Surrogate-model predictions

## monoclinic HfO2, interstitial Co next to interstitial Li
surrogate HSE06 results
equilibrium binding energy at mid-gap: -0.07 eV